Rough figures, taken from calculations and perturbed at random

Compound	Space group	Case	Method	Remark	Result
GaP	F-43m	Si migration by the vacancy mechanism, zinc-blende, on Ga's site, paired with a vacancy of Ga, charge -2	approximate r²SCAN	-	migration barrier (in all three dimensions) 2.98 eV
fluorite-type CaF2	No. 225	diffusion of calcium-site magnesium via calcium vacancies, q=-2	approximate HSE	-	migration barrier (in all three dimensions) 1.19 eV
fcc Ir	No. 225	diffusion of iridium-site magnesium via iridium vacancies	approximate r²SCAN	-	migration barrier (in all three dimensions) 2.63 eV
monoclinic ZrO2	No. 14	diffusion of oxygen-site chlorine via oxygen vacancies, q=+3	approximate r²SCAN	-	migration barrier (within the (1 0 0) plane) 2.15 eV
corundum Al2O3	No. 167	nitrogen diffusing interstitially, q=-3	approximate HSE	-	migration barrier (in all three dimensions) 2.61 eV
Ru	P63/mmc	Ga migration by the vacancy mechanism, hcp, on Ru's site, paired with a vacancy of Ru	approximate r²SCAN	-	migration barrier (in all three dimensions) 2.1 eV
zinc-blende GaAs	No. 216	diffusion of gallium-site hafnium via gallium vacancies, q=-2	approximate HSE	-	migration barrier (in all three dimensions) 1.74 eV
MgO	Fm-3m	C migration by the interstitial mechanism, rock-salt, charge 0, unpaired electrons: 2	approximate HSE	-	migration barrier (in all three dimensions) 3.18 eV
bixbyite Y2O3	No. 206	sulfur diffusing interstitially, q=+2	approximate r²SCAN	-	migration barrier (in all three dimensions) 1.22 eV
zinc-blende ZnS	No. 216	germanium diffusing interstitially, q=+2	approximate r²SCAN	The lowest form's or the saddle's largest moves, in the smaller cell and then in HSE06, add up to over 0.8 Å, so HSE06's value is less sure	migration barrier (in all three dimensions) 0.28 eV
HfSiO4	I41/amd	As migration by the interstitial mechanism, zircon-type, charge -1	approximate r²SCAN	-	migration barrier (along [0 0 1]) 0.45 eV
β-Si3N4	No. 176	diffusion of nitrogen-site oxygen via nitrogen vacancies, q=+2	approximate r²SCAN	At the highest saddle the closed shell isn't the lowest electronic state	migration barrier (along [0 0 1]) 4.4 eV
4H-SiC	No. 186	diffusion of carbon-site boron via carbon vacancies, q=+1	approximate r²SCAN	-	migration barrier (within the (0 0 1) plane) 5.73 eV
rhombohedral YOF	No. 166	gallium diffusing interstitially, q=+1	approximate HSE	-	migration barrier (within the (0 0 1) plane) 1.67 eV
bulk 2H-MoS2	No. 194	calcium diffusing interstitially, q=+2	approximate HSE	r2SCAN's barrier changed by -0.28 eV from the smaller supercell to the larger, so it may not be converged in the cell's size	migration barrier (within the (0 0 1) plane) 1.8 eV
zinc-blende BN	No. 216	diffusion of nitrogen-site carbon via nitrogen vacancies, q=0	approximate r²SCAN	-	migration barrier (in all three dimensions) 7.12 eV
zinc-blende BAs	No. 216	tungsten diffusing interstitially, q=0	approximate r²SCAN	In r2SCAN the search met a form with two or more host atoms on other elements' sites, 2.8 eV under the path's top	migration barrier (in all three dimensions) 3.67 eV
hcp Ti	No. 194	diffusion of titanium-site copper via titanium vacancies	approximate r²SCAN	-	migration barrier (within the (0 0 1) plane) 0.71 eV
zinc-blende ZnTe	No. 216	phosphorus diffusing interstitially, q=-1	approximate r²SCAN	The final single points moved r2SCAN's barrier by -0.15 eV, so it depends on the k-points, or on which electronic state a run finds	migration barrier (at least along [1 0 -1]) 0.85 eV
hexagonal La2O3	No. 164	diffusion of lanthanum-site magnesium via lanthanum vacancies, q=-4	approximate r²SCAN	The guest and the vacancy have formal charges of one sign, so they may repel, and be kept together only by the definition	migration barrier (within the (0 0 1) plane) 1.69 eV
monoclinic HfO2	No. 14	diffusion of hafnium-site tungsten via hafnium vacancies, q=-2	approximate HSE	The r2SCAN search in the smaller supercell gave a path whose top lies 0.2 eV above this path's highest saddle in that same cell	migration barrier (along [0 0 1]) 3.63 eV
wurtzite ZnO	No. 186	sodium diffusing interstitially, q=+1	approximate r²SCAN	-	migration barrier (within the (0 0 1) plane) 1.5 eV
diamond-cubic Ge	No. 227	magnesium diffusing interstitially, q=+2	approximate HSE	-	migration barrier (in all three dimensions) 0.73 eV
ZrSiO4	I41/amd	Co migration by the interstitial mechanism, zircon-type, charge +1, unpaired electrons: 2	approximate r²SCAN	By the program's test, r2SCAN's top is a crossing of two electronic states, and not a smooth saddle	migration barrier (along [0 0 1]) 0.42 eV